Estimates, from a fitted model

K3SiF7 (space group P4/mbm), ML-estimated lattice constant c: 5.93 ångströms (RT)
LiSi3, ML-estimated zero-frequency dielectric constant: 14.0 (RT)
V2Au, ML-estimated melting point: 1816 kelvins (RT)
K4Tb2SiSO6, ML-estimated elastic constant C44: 33.4 GPa (RT)
Mg2Sc2Cr4Se2S9, ML-estimated volume per atom: 19.71 Å³ per atom (RT)
Fm-3m Ag0.2Na0.8F, ML-estimated index n: 1.38 (RT)
Gd2GeCl2, ML-estimated band-gap energy: 0.38 eV (RT)
Ce2N2O, ML-estimated band-gap energy: 1.7 eV (RT)